InCr(BF4)F2 in P1 was studied in ML-r2SCAN+U, where its effective mass of electrons equals 2.5 m_0. N8H16 in P21/c was studied in ML-r2SCAN+rVV10, where its effective hole mass equals 2.8 m_0. amorphous TiGaWOx (Ti:Ga:W = 71:18:11) was studied in ML-r²SCAN (remark: a learned potential made the glass), where its static k value equals 23. Within ML-HSE06, C16H32Co3N6O16S2 in P-1 is found to have a predicted bandgap of 4.0 eV. Within ML-r²SCAN, amorphous Si-Zr-B-O-N (cation ratio Si:Zr:B = 66:21:13, N/(N+O) = 0.68) (remark: a learned potential made the glass) is found to have a static k value of 10. Within ML-r²SCAN, Sc20Zr7N26 in Fm-3m is found to have a bulk modulus of 218 GPa. the Ga0.25Al0.75As/AlAs heterojunction on a (001) GaAs0.375Sb0.625 substrate was studied in ML-HSE06 with spin–orbit coupling (remark: this method failed a lab check), where its valence band offset (first layer relative to the second layer) equals 0.1 eV. Within ML-HSE06 on a learned potential's paths, Y vacancy diffusion in YAlO3 in Pm-3m (ion charge: 3, path: the easiest) is found to have a barrier height for migration of 3.6 eV. Within ML-r2SCAN+rVV10 with HSE06 band edges, RuP2 (101) (Pnnm) with a Hf2N2S (01-11) (P-3m1) overlayer, fit 2 is found to have a valence band offset (film relative to the substrate) of -0.6 eV. Sc5CaBi6 in C2/m was studied in ML-r²SCAN, where its plasma frequency ωp equals 2.9 eV. LaSc2Rh in Pnma was studied in ML-PBEsol, where its predicted bandgap equals 0.0 eV. Within ML-r2SCAN with HSE06 band edges, the GaSb (001)/ZrGe interface (remark: this method failed a lab check) is found to have a barrier height ΦBn of 0.4 eV. The (10-10) surface of C3H16F7N in P63 (from the bulk band edges) was studied in ML-HSE06, where its VBM depth below vacuum equals 9.6 eV. Within ML-r²SCAN, ScMgPdAu in Pnnm is found to have a shear elastic modulus of 34 GPa. Within ML-r2SCAN+rVV10, C13H11AgClN3 in P-1 is found to have an effective mass of electrons of 6 m_0. Within ML-r2SCAN+rVV10 with HSE06 band edges, the Y (0001)–ML α-In2Se3 (octahedral In down) interface (remark: this method failed a lab check) is found to have a barrier height ΦBn of 0.0 eV.